Surrogate-model predictions

Compound  Space group  Case  Method  Remark  Result
4H-SiC  P63mc  Be on Si's site next to vanadium (V, which isn't a vacancy) on Si's site  ML-HSE06 hybrid DFT  -  binding energy (positive if they attract) (Be_Si(-1) + vanadium_Si(+1) → Be_Si–vanadium_Si(0)) 0.72 eV
rhombohedral lanthanum aluminium oxide  R3̄c  Ge_{Al}–Mnᵢ  ML-HSE06 hybrid DFT  -  binding energy (positive if they attract) (Ge_Al(+1) + Mn_i(+4) → Ge_Al–Mn_i(+5)) -0.61 eV
wurtzite AlN  P63mc  Cl on N's site next to interstitial N  surrogate HSE06 hybrid DFT  -  binding energy (positive if they attract) (Fermi level at mid-gap) 1.76 eV
rutile (titanium(IV) oxide)  -  V_{O}–Beᵢ  ML-predicted HSE06 hybrid DFT  shallow levels aren't counted  transition level above valence band (+4/+2) 2.95 eV